These calculated values have been blurred a little, so none is exact

We ran approximate hybrid DFT (HSE06) on a S–In defect pair (SO–InHf) in m-hafnia (remark: a level of In_Hf–S_O may be missing) and found that its transition level below conduction band (+3/+1) is 3.77 eV.